Learned estimates of DFT results for possibly hypothetical materials.

Calculations on tetragonal intermetallic CaNdBi [#139] with ML-r2SCAN meta-GGA yield a room-temperature resistivity of 62 μΩ cm. With ML-r2SCAN meta-GGA, we obtain for amorphous Si50Y34Ti16 oxide (remark: a learned potential made the glass) a per-atom formation energy of -3.3 eV per atom. With ML-r2SCAN+rVV10, we obtain for amorphous Si90Y10 oxynitride with 57% N (remark: a learned potential made the glass) an E of 166 GPa. Calculations on monoclinic ordered Hg0.5Cd0.5Te [#7] with ML-r2SCAN+rVV10 yield an isotopically pure average lattice thermal conductivity at 300 K (r2SCAN, BTE) of 0.6 W/mK. With ML-r2SCAN+rVV10, we obtain for the (210) surface of InAl3Sb4 [P-43m] (from the bulk band edges) an ionisation energy of 4.9 eV. With ML-r2SCAN+U, we obtain for tetragonal CaMg6ZnO8 (calcium magnesium zinc oxide) [#123] (remark: without LO-TO splitting) a highest phonon wavenumber at q = 0 (without LO–TO splitting) of 643 cm-1. With ML-r2SCAN meta-GGA, we obtain for the (301) surface of orthorhombic Pd3SnTe (palladium tin telluride) [#59] a workfunction of 4.6 eV. With ML-RPBE, we obtain for the (110) surface of ZrPt2Cu [P4/mmm] an oxygen adsorption energy calculated with the RPBE functional of -0.5 eV.